Estimates for ideal, clean interfaces

| formula | functional | remark | W_sep [J m⁻²] |
|---|---|---|---|
| HfH2 (112) (I4/mmm)/Ag2BaSnS4 (001) (I222) interface | ML-predicted r2SCAN+rVV10 | this method failed a lab check: work of separation | 1.6 |
| Ga(010) on TaN(11−20) (ε-TaN structure) | ML-predicted r2SCAN+rVV10 | this method has passed no lab check, and failed one on pairs that react | 1.4 |
| TiSe2 (0001) (P-3m1)/HgIn (11-20) (R-3m) interface | ML-predicted r2SCAN+rVV10 | - | 0.6 |
| Na3AgO2 (011) (Ibam)/TeO2 (101) (P41212) interface | ML-predicted r2SCAN+rVV10 | - | 1.1 |
| TaRu (110) (P4/mmm)/Sb (0001) (R-3m) interface | ML-predicted r2SCAN+rVV10 | - | 2 |
| Fddd TiSi2(010) on P6222 NbGe2(0001) | ML-predicted r2SCAN+rVV10 | - | 3.7 |
| FeB (110) (Pnma)/Cs2PbCl6 (110) (Fm-3m) interface | ML-predicted r2SCAN+rVV10 | this method failed a lab check: work of separation | 0.9 |
| Cmce KO(010) on F-43m CdSe(110) | ML-predicted r2SCAN+rVV10 | - | 0.4 |
| Ta2Ni (110) (I4/mcm)/Pb2ZrTiO6 (110) (I4mm) [perovskite (100)] interface | ML-predicted r2SCAN+rVV10 | this method failed a lab check: work of separation | 3.3 |
| Ni3Sn4 (100) (C2/m)/NdAlO3 (01-12) (R-3c) interface | ML-predicted r2SCAN+rVV10 | this method failed a lab check: work of separation | 1.4 |
| TaRu (101) (P4/mmm)/Nb5Te4 (110) (I4/m) interface | ML-predicted r2SCAN+rVV10 | - | 2.2 |
| Cmcm CrB(111) on I41md NbP(101) | ML-predicted r2SCAN+rVV10 | - | 3.6 |
| LaCd (110) (Pm-3m)/BaTiO3 (11-20) (R3m) interface | ML-predicted r2SCAN+rVV10 | this method failed a lab check: work of separation | 2.3 |
| R-3c RhF3(01-12) on Pmc21 AlInN2(010) [wurtzite (10-10)] | ML-predicted r2SCAN+rVV10 | - | 1.7 |
| P63/mmc Ru(0001) on Pm-3m FeNi3(100) | ML-predicted r2SCAN+rVV10 | - | 5 |
| Y5Si3 (0001) (P63/mcm)/TbZn (111) (Pm-3m) interface | ML-predicted r2SCAN+rVV10 | - | 2.6 |
| LuS (100) (Fm-3m)/Cu2SnTe3 (101) (Imm2) interface | ML-predicted r2SCAN+rVV10 | - | 0.9 |
| LaSe (100) (Fm-3m)/PdAs2 (100) (Pa-3) interface | ML-predicted r2SCAN+rVV10 | - | 2.1 |
| Pm-3m TiRu(111) on Fd-3m HfW2(100) | ML-predicted r2SCAN+rVV10 | - | 5.1 |
| TaSe3 (001) (P21/m)/Ni3S2 (01-12) (R32) interface | ML-predicted r2SCAN+rVV10 | - | 1.5 |
| R-3 CaSnO3(10-14) on Fd-3m MgAl2O4(110) | ML-predicted r2SCAN+rVV10 | - | 2.1 |
| TiAl3 (001) (I4/mmm)/MoP (0001) (P-6m2) interface | ML-predicted r2SCAN+rVV10 | - | 5 |
| ThTe (100) (Pm-3m)/Bi2Se3O10 (100) (C2/c) interface | ML-predicted r2SCAN+rVV10 | this method failed a lab check: work of separation | 7.3 |
| La2BiO2 (103) (I4/mmm)/Rh (100) (Fm-3m) interface | ML-predicted r2SCAN+rVV10 | - | 2.3 |
| film of Ca (111) on Fe2P-type Pd2Si (0001) | ML-predicted r2SCAN+rVV10 | this method has passed no lab check, and failed one on pairs that react | 2.3 |
| YAlO3 (110) (Pnma)/MgMoN2 (0001) (P63/mmc) interface | ML-predicted r2SCAN+rVV10 | - | 2.6 |
| TiRe (110) (Pm-3m)/TiIr3 (110) (Pm-3m) interface | ML-predicted r2SCAN+rVV10 | - | 5.8 |
| HfO2 (010) (Pbca)/La2TiO5 (100) (Pnma) interface | ML-predicted r2SCAN+rVV10 | - | 2.3 |
| PtGe (001) (Pnma)/Ba3SnO (100) (Pm-3m) interface | ML-predicted r2SCAN+rVV10 | - | 1.8 |
| BiPO4 (10-10) (P3121)/NaI (110) (Fm-3m) interface | ML-predicted r2SCAN+rVV10 | - | 0.6 |
| BaAl2O4 (0001) (P6322)/GeSe (100) (Pnma) interface | ML-predicted r2SCAN+rVV10 | - | 0.7 |
| PbBr2 (001) (Pnma)/Th2N2Te (101) (I4/mmm) interface | ML-predicted r2SCAN+rVV10 | - | 0.7 |